compound & theory & remark & work of separation [J/m²] \\
\hline
hexagonal ZnO(11-20)/orthorhombic ZnGeN₂(010) stack & ML-r2SCAN+rVV10 & this method failed a lab check & 3.54 \\
Fm-3m NaF(100) on Cmce Ba2PdF6(100) & ML-r2SCAN+rVV10 & this method failed a lab check & 0.48 \\
h-YInO₃(10-10)/orthorhombic perovskite BaTiO₃(100) stack & ML-r2SCAN+rVV10 & this method failed a lab check & 1.95 \\
I-42m Cu2HgSiTe4(001) on P-4m2 Si3Ge(112) [diamond structure (110)], fit 2 & ML-r2SCAN+rVV10 & this method failed a lab check & 0.94 \\
cubic CsH(100)/monoclinic Cu₂GeSe₃(010) stack & ML-r2SCAN+rVV10 & this method failed a lab check & 0.51 \\
cubic SiGe(110)/cubic antiperovskite K₃AuO(100) stack, coincidence cell 2 & ML-r2SCAN+rVV10 & this method failed a lab check & 1.17 \\
orthorhombic Si₂N₂O(100)/monoclinic Ga₂O₃(100) stack & ML-r2SCAN+rVV10 & this method failed a lab check & 1.36 \\
P63/mmc C(0001) on R-3 Ba2BiSbO6(01-12) & ML-r2SCAN+rVV10 & this method failed a lab check & 0.27 \\
tetragonal TiSb₂(110)/cubic SrS(100) stack & ML-r2SCAN+rVV10 & this method failed a lab check & 0.49 \\
Fm-3m RbH(110) on F-43m AlAs(100), fit 2 & ML-r2SCAN+rVV10 & this method failed a lab check & 1.23 \\
tetragonal YB₄(100)/tetragonal Ga₂AsP(100) [zincblende (110)] stack, coincidence cell 2 & ML-r2SCAN+rVV10 & this method failed a lab check & 1.91 \\
face-centered cubic Au(111)/hexagonal ScAl₃C₃(0001) stack & ML-r2SCAN+rVV10 & this method failed a lab check & 1.97 \\
Fm-3m Al(100) on Fm-3m LiBr(100) & ML-r2SCAN+rVV10 & this method failed a lab check & 0.25 \\
P63/mmc Zr(10-11) on P63/mmc Lu(0001), fit 2 & ML-r2SCAN+rVV10 & this method failed a lab check & 3.05 \\
P63/mmc Mo2GaC(0001) on R-3c AlF3(10-14) & ML-r2SCAN+rVV10 & this method failed a lab check & 1.18 \\
face-centered cubic Pd(111)/orthorhombic IrGe(011) stack & ML-r2SCAN+rVV10 & this method failed a lab check & 3.26 \\
rhombohedral Ni₃S₂(10-11)/cubic HfN(100) stack & ML-r2SCAN+rVV10 & this method failed a lab check & 2.20 \\
hexagonal BN(0001)/orthorhombic SiS₂(100) stack & ML-r2SCAN+rVV10 & this method failed a lab check & 0.22 \\
P63/mmc Ru(0001) on Fm-3m SrSe(100) & ML-r2SCAN+rVV10 & this method failed a lab check & 1.20 \\
β-Mg₂Si(110)/hexagonal MoSe₂(0001) stack & ML-r2SCAN+rVV10 & this method failed a lab check & 0.40 \\
tetragonal Bi₂O₂Se(112)/orthorhombic Ag₃AsS₄(010) stack & ML-r2SCAN+rVV10 & this method failed a lab check & 0.48 \\
P-3m1 Sb2Te(0001) on P-1 HfZrO4(110) [baddeleyite (110)] & ML-r2SCAN+rVV10 & this method failed a lab check & 0.49 \\
tetragonal Si₃Ge(112) [diamond structure (110)]/rhombohedral KNdTe₂(10-14) stack & ML-r2SCAN+rVV10 & this method failed a lab check & 0.72 \\
Fm-3m YP(100) on P63/mmc CuScO2(11-22), fit 2 & ML-r2SCAN+rVV10 & this method failed a lab check & 1.44 \\